Source of all values: a machine-learned model estimating the named method's output, not calculations or measurements. Some random noise has been added.

In estimated HSE06, the interstitial-to-cluster binding energy associated with Mo at an interstitial site added to the SiV complex in Ge (remark: all defects neutral) is 3.59 eV.
The segregation energy (dopant energy at the best interface site minus that inside the semiconductor) for F at an interstitial site at the junction of CaGe and SiGe(001) (remark: an idealized interface), according to estimated r2SCAN, is about -3.0 eV.
We consider an interstitial N atom next to the La-on-Ge substitution in SiGe, ordered as zinc blende (the real alloy is random), for which the estimated HSE06 neutral-state binding energy is 2.9 eV.
Estimated HSE06 | Cl on the O sublattice as a nearest neighbour of a single Se atom replacing O in Sc2O3 (Ia-3) | association energy (energy released on pairing, with all species neutral) | 0.1 eV
Estimated r2SCAN+rVV10 puts the relaxed separation work (lower of the values for leaving the impurity on the film or on the substrate) for Ag(111) bonded to MoB2(01-12) (rhombohedral MoB2 structure) with 3/4 ML of B in between (remark: this method has passed no lab check, and failed one on pairs that react) at 2.01 J/m².
